Machine-learning estimates, not calculations

{"formula": "Pm-3n V3Sb(100) on P63/mmc Mg(10-11)", "xc": "surrogate r²SCAN+rVV10", "separation work [J/m2]": 2}
{"formula": "chromium nitride (100) grown on tantalum borate (110)", "xc": "surrogate r²SCAN+rVV10", "separation work [J/m2]": 1.2}
{"formula": "Ti(0001) on AlF3(11−20) (rhombohedral trifluoride structure)", "xc": "surrogate r²SCAN+rVV10", "remark": "this method failed a lab check: a work of adhesion's change between two substrates", "ideal work of separation (W_sep) [J/m2]": 1.4}
{"formula": "Cmce CoGe2(110) on Pm-3m BaSnO3(110)", "xc": "surrogate r²SCAN+rVV10", "remark": "this method failed a lab check: work of separation", "separation work [J/m2]": 1.8}